Surrogate-model predictions

When the Zn_Si substitutional defect and a single P atom replacing Zr on neighbouring sites in ZrSiO4 [I41/amd] is calculated with ML-HSE06, the energy gain upon P_Zr(+1) + Zn_Si(-2) → P_Zr–Zn_Si(-1) is 1.42 eV. We ran ML-predicted HSE06 on Lu on Zr's site next to interstitial Fe in baddeleyite (ZrO2) and found that its stabilization energy of the pair in Lu_Zr(-1) + Fe_i(-1) → Lu_Zr–Fe_i(-2) is 0.06 eV. When the first-neighbour pair formed by substitutional Cd on the Al site and the Y-on-Al substitution in sapphire (Al2O3) is calculated with ML-estimated HSE06 (remark: shallow levels aren't counted), the 0/-1 ionization level above the VBM is 1.23 eV. When vacancy-mediated In_Ge (V_Ge partner) carrying total charge -5 in GeO2 (rutile) is calculated with ML-r2SCAN, the migration barrier is 2.54 eV. We ran ML-HSE06 on substitutional Ag on the Ti site with Ba at a site normally held by Sr as its nearest neighbour in antiferrodistortive SrTiO3 and found that its association energy for Ag_Ti(-1) + Ba_Sr(0) → Ag_Ti–Ba_Sr(-1) is -0.04 eV. When the Li_Ga-Ga_i pair in β-Ga2O3 is calculated with ML-HSE06, the binding energy (Fermi level at mid-gap) is 4.16 eV. When F on O's site next to Se on O's site in monoclinic HfO2 [P21/c] is calculated with estimated HSE06 (remark: shallow levels aren't counted), the +7/+5 level relative to the VBM is 0.54 eV. When one Li atom in an interstitial position and an interstitial Be atom side by side in zinc-blende GaSb is calculated with ML-predicted HSE06 (remark: shallow levels aren't counted), the transition level above valence band (+3/+1) is 0.04 eV.